1. Sc6RhS5 (C2/m), (131) surface: ML-r2SCAN meta-GGA work function 3.10 eV